Surrogate-model predictions for materials that may not exist (not simulated directly).

With ML-DFT-r2SCAN, we obtain for Sn2TeIr6S in Pm-3m a room-temperature resistivity of 47 micro-ohm cm.
Calculations on a single Sn ↔ Sc site swap in Pd2ScSn in Fm-3m, no. 225 (charge: 0) with ML-DFT-r2SCAN yield a close anti-site pair energy of 1.53 eV.
With ML-DFT-r2SCAN, we obtain for the (210) surface of ScAlSiO5 in Pna21 a γ_surf of 1.29 J m⁻².
With ML-r2SCAN+rVV10, we obtain for the (01-1) surface of Rb12Ga4Sb7As in P-1 a VBM depth below vacuum of 2.40 eV.